Read every value below as a machine-learned estimate of what the stated method would give, not as a calculation or measurement. Some random noise has been added.

With exchange and correlation described by ML-predicted HSE06, the trapping energy (energy released when the neutral cluster binds one more neutral interstitial) for an extra Zn atom between lattice sites attached to a vacancy whose nearest neighbours include two N in Si is 4.0 eV.
According to ML-predicted HSE06, the neutral binding energy (referenced to the two isolated neutral defects, positive if pairing is favoured) for interstitial Sc adjacent to the S_i defect in silicon equals about 1.4 eV.
Method: ML-predicted HSE06; property: capture energy (drop in energy on adding one neutral interstitial to the neutral cluster); structure: an interstitial Ti atom held at a cluster of one Se substituted next to a vacancy in Si; value: about 3.1 eV.
The predicted binding energy for a pair of adjacent defects in SiGe, ordered as zinc blende (the real alloy is random) comprising substitutional La on the Ge site and one Ca atom in place of a host Si atom (remark: all defects neutral), using ML-predicted HSE06, is about 2.4 eV.
Note that the ML-predicted HSE06 defect binding energy (pair and separate parts all uncharged, positive means bound) for Pt at an interstitial site as a nearest neighbour of the Be-on-Si substitution in silicon is about 2.4 eV.
[ML-predicted HSE06] The binding energy (separated minus paired, all defects neutral) for the 1NN complex of one Te atom in place of a host Ge atom with Co at an interstitial site in Ge is 0.7 eV.
For reference, the ML-predicted HSE06 defect-defect binding energy for a single B interstitial paired with Ag at a site normally held by Ge at nearest-neighbour distance in Ge (remark: all defects neutral) is 2.6 eV.
What does ML-predicted HSE06 give for the binding energy (cost of moving the two defects far apart, all species neutral) of the 1NN complex of F occupying one Si site with a substitutional Mn atom in silicon? 2.2 eV.
With ML-predicted HSE06, the total cluster binding energy for a single Al4V defect in Si (remark: all defects neutral) is 4.3 eV.
The value we adopt for the ML-predicted HSE06 total complex binding energy (summed formation energies of the neutral constituents minus that of the neutral cluster) of the dopant-decorated vacancy Al2In2V in silicon is 5.7 eV.
Entry for a single O interstitial added to a cluster of one Sn substituted next to a vacancy in Ge (remark: all defects neutral): ML-predicted HSE06 binding energy of the added interstitial = about 1.5 eV.
For a complex of a vacant Si site and a single Pt atom replacing Ge at nearest-neighbour separation in SiGe, ordered as zinc blende (the real alloy is random), we find the ML-predicted HSE06 binding energy (cost of moving the two defects far apart, all species neutral) to be 1.7 eV.
Question: For SiGe, ordered as zinc blende (the real alloy is random) containing Li substituting for Ge and the S interstitial as nearest neighbours, what is the pair stabilization energy (energy saved by combining two neutral defects into a neutral complex) in ML-predicted HSE06? Answer: 3.0 eV.
The short answer is that the ML-predicted HSE06 cumulative binding energy for a single SiAs2V defect in germanium (remark: all defects neutral) is 3.2 eV.
